Learned estimates of DFT results for real and hypothetical materials

Calculations on NbCr2 on Ga2AsP(001) with ML-r2SCAN yield an interface energy E_int of 0.6 J/m².

Calculations on interstitial H (H_{i}) in barium oxide in No. 225 with ML-r²SCAN with HSE06 band edges (remark: further charges may be stable) yield a (1+/0) donor level above the valence band of 2.9 eV.